Surrogate-model predictions

- GaN (gallium nitride), Beᵢ-Hf_Ga associate: ML-HSE06 (remark: shallow levels aren't counted) E(3+/+) - E_VBM 2.84 eV
- InGaZnO₄ (IGZO) (P2/m), Te_O-Hf_In associate, ordered arrangement of the alloy atoms: surrogate HSE06 (remark: shallow levels aren't counted) E(3+/+) - E_VBM 0.9 eV
- alpha-alumina (R3̄c), Hf_Al-Ca_Al associate: ML-predicted HSE06 (remark: shallow levels aren't counted) E(-/2-) - E_VBM 7.75 eV
- bixbyite indium oxide (Ia3̄), Zr_In-P_O associate: estimated HSE06 (remark: shallow levels aren't counted) E(4+/2+) - E_VBM 1.3 eV
- 2H-molybdenum disulfide (P6₃/mmc), Sr_Mo-Re_Mo associate: surrogate HSE06 (remark: shallow levels aren't counted) E(0/-) - E_VBM 0.32 eV
- rhombohedral perovskite lanthanum aluminate, Cuᵢ-Al_La associate: estimated HSE06 (remark: shallow levels aren't counted) E(3+/2+) - E_VBM 0.69 eV
- rutile SnO2 (P42/mnm), Al on Sn's site next to Si on Sn's site: ML-predicted HSE06 (remark: shallow levels aren't counted) E(2+/+) - E_VBM 0.07 eV
- α-quartz SiO2 (P3221), Be on Si's site next to Mg on Si's site: surrogate HSE06 (remark: shallow levels aren't counted) E(-/2-) - E_VBM 3.75 eV